ML-r2SCAN+rVV10 predicts that MoN(10-10) on hexagonal GaN(0001)A (remark: this method failed a lab check) has an interface separation energy of 3.39 J m⁻².
ML-r2SCAN+rVV10 predicts that Pd<sub>4</sub>Se(001) on Cr<sub>3</sub>C(001) (remark: this method failed a lab check) has an interface separation energy of 5.12 J m⁻².